Surrogate-model predictions

Formula & Space group & System & Functional & Result \\
\hline
polar orthorhombic HfO2 & - & Mn(i) with charge +4 & ML-predicted r2SCAN & migration barrier 2.93 eV \\
4H-SiC & P63mc & Si_C-Fe_i complex & ML-predicted HSE06 & reaction energy gain for Si_C(0) + Fe_i(0) → Si_C–Fe_i(0) 0.35 eV \\